Br in the Al matrix (T = 650 K) by ML-r2SCAN → free energy of segregation to grain boundaries -1.6 eV